Estimates only: a machine-learned model predicted what each named method would give, and no value below is a calculation or measurement. Some random noise has been added.

For reference, the ML-predicted r2SCAN+rVV10 interfacial work of separation (both surfaces relaxed, impurity retained by the one that binds it more strongly) for a film of Au (001) on GeO$_2$ (100) (rutile type) with a sheet density of 7.9e14 aluminum atoms per cm² at the interface (remark: this method failed a lab check: a work of adhesion's change between two substrates) is 2.2 J/m2.
Checked the ML-predicted r2SCAN meta-GGA segregation energy (final minus initial energy as the dopant leaves the semiconductor interior for the best interface site) for interstitial cobalt at the interface that SiGe (001) forms with Os (remark: an idealized interface) and got -2.6 eV.
Method: ML-predicted r2SCAN meta-GGA; property: work of separation (relaxed, with the impurity staying on whichever surface gives the lower energy); structure: Cr (110) bonded to Ta-terminated TaN (0001) (tungsten carbide type) with nitrogen at 13.5 atoms per nm² in between (remark: not checked against measurements); value: about 4.6 J/m2.
Based on ML-predicted HSE06 hybrid DFT, the pair binding energy (neutral defects, > 0 is attractive) for interstitial Pt next to interstitial Pt in wurtzite BeO (P63mc) is estimated at 3.84 eV.
Method: ML-predicted r2SCAN+rVV10; property: relaxed adhesion energy (work per area to split the interface, minimized over which surface keeps the impurity); structure: a layer of AgMg (110) on a substrate of CuAl2-type W$_2$B (101) with an amount of titanium equivalent to 1/4 ML sandwiched between them (remark: this method has passed no lab check, and failed one on pairs that react); value: 3.0 J/m2.
